Machine-learning estimates for materials that may not exist (not simulated directly)

According to ML-r²SCAN, Nb3Os on AlGaN2(10-10) has an interface energy of 1.3 J/m2.